# Values estimated by a neural network for possibly hypothetical materials (not calculations)

Task: estimate the ML-r²SCAN result for the amorphous Al2O3–crystalline HfCuTi2 interface, with 2 O/nm² at the interface (remark: a learned potential made the glass).
Answer: unrelaxed work of separation 3.4 J/m²

Task: estimate the ML-r²SCAN result for the amorphous ZrO2–crystalline HfWN2 interface, with 7 O/nm² at the interface (remark: a learned potential made the glass).
Answer: unrelaxed work of separation 4.6 J/m²

Task: estimate the ML-r²SCAN result for the amorphous Al2O3–crystalline Ni3Ti interface, with 7 O/nm² at the interface (remark: a learned potential made the glass).
Answer: unrelaxed work of separation 3.1 J/m²

Task: estimate the ML-r²SCAN result for the amorphous HfO2–crystalline Hf3YN4 interface (remark: a learned potential made the glass).
Answer: unrelaxed work of separation 2.6 J/m²

Q: What does ML-r²SCAN give for the amorphous Al2O3–crystalline Cr3Be interface (remark: a learned potential made the glass)?
A: The unrelaxed work of separation is 2.9 J/m².

Task: estimate the ML-r²SCAN result for the amorphous HfO2–Sc3Ti interface (remark: a learned potential made the glass).
Answer: unrelaxed work of separation 4.3 J/m²

Task: estimate the ML-r²SCAN result for Ru3Ta on amorphous SiO2 (remark: a learned potential made the glass).
Answer: unrelaxed work of separation 1.2 J/m²

Q: What does ML-r²SCAN give for the amorphous HfO2–crystalline Cd interface (remark: a learned potential made the glass)?
A: The unrelaxed work of separation is 0.4 J/m².

Q: What does ML-r²SCAN give for IrSr on amorphous SiO2 (remark: a learned potential made the glass)?
A: The unrelaxed work of separation is 2.0 J/m².

Q: What does ML-r²SCAN give for Zn on amorphous HfO2 with 2 O/nm² between them (remark: a learned potential made the glass)?
A: The unrelaxed work of separation is 2.0 J/m².

Task: estimate the ML-r²SCAN result for Zr3Ru on amorphous Al2O3 (remark: a learned potential made the glass).
Answer: unrelaxed work of separation 3.4 J/m²

Q: What does ML-r²SCAN give for the amorphous SiO2–PtGa interface (remark: a learned potential made the glass)?
A: The unrelaxed work of separation is 0.2 J/m².

Q: What does ML-r²SCAN give for the amorphous SiO2–crystalline HfC interface (remark: a learned potential made the glass)?
A: The unrelaxed work of separation is 1.0 J/m².

Q: What does ML-r²SCAN give for largely disordered PbTi on amorphous SiO2 (remark: a learned potential made the glass)?
A: The unrelaxed work of separation is 0.4 J/m².

Task: estimate the ML-r²SCAN result for Fe3Ti on amorphous Al2O3 (remark: a learned potential made the glass).
Answer: unrelaxed work of separation 2.8 J/m²

Task: estimate the ML-r²SCAN result for Nb3Au on amorphous HfO2 with 7 O/nm² between them (remark: a learned potential made the glass).
Answer: unrelaxed work of separation 3.0 J/m²

Q: What does ML-r²SCAN give for the amorphous Al2O3–crystalline Cd interface, with 2 O/nm² at the interface (remark: a learned potential made the glass)?
A: The unrelaxed work of separation is 2.0 J/m².

Task: estimate the ML-r²SCAN result for largely disordered PtW on amorphous ZrO2 (remark: a learned potential made the glass).
Answer: unrelaxed work of separation 3.2 J/m²

Task: estimate the ML-r²SCAN result for Mo3Ti on amorphous SiO2 (remark: a learned potential made the glass).
Answer: unrelaxed work of separation 2.2 J/m²

Q: What does ML-r²SCAN give for the amorphous Al2O3–crystalline IrNb interface, with 2 O/nm² at the interface (remark: a learned potential made the glass)?
A: The unrelaxed work of separation is 3.2 J/m².

Task: estimate the ML-r²SCAN result for the amorphous HfO2–Zr3Ga interface, with 4.5 O/nm² at the interface (remark: a learned potential made the glass).
Answer: unrelaxed work of separation 3.6 J/m²

Q: What does ML-r²SCAN give for the amorphous SiO2–Bi interface (remark: a learned potential made the glass)?
A: The unrelaxed work of separation is 0.0 J/m².

Task: estimate the ML-r²SCAN result for the amorphous Al2O3–TiNi3 interface, with 7 O/nm² at the interface (remark: a learned potential made the glass).
Answer: unrelaxed work of separation 2.9 J/m²

Q: What does ML-r²SCAN give for the amorphous HfO2–crystalline TaZrN2 interface (remark: a learned potential made the glass)?
A: The unrelaxed work of separation is 1.2 J/m².